formula	method	remark	E_c(Hg0.1875Mg0.8125Se) - E_c(InSb) [eV]
InSb–HgxMg1−xSe (x = 0.1875) heterointerface on GaAs(110)	ML-HSE06 + SOC	this method failed a lab check	0.4